Learned estimates of DFT results for known or invented materials

ML-r2SCAN+rVV10 predicts that GeSb$_{2}$Te$_{4}$ (0001) covered by TiSi$_{2}$ (001) [Fddd] (remark: this method failed a lab check) has a work of separation of 0.88 J/m².
ML-r2SCAN+rVV10 with HSE06 band edges gives the Cu (111)/1L ZrS$_{2}$ contact (remark: this method failed a lab check) an electron barrier of 0.33 eV.